Estimated by a model fitted to DFT

Calculations on a nearest-neighbor pair of an extra, interstitial nitrogen atom and barium at a silicon site in 4H-SiC with ML-HSE06 yield a binding energy (Fermi level at mid-gap) of 1.4 eV.
Calculations on a Cu_i interstitial beside silver substituting for hafnium in m-HfO2 with surrogate HSE06 yield a binding energy (positive if they attract) (Ag_Hf(0) + Cu_i(+2) → Ag_Hf–Cu_i(+2)) of 0.99 eV.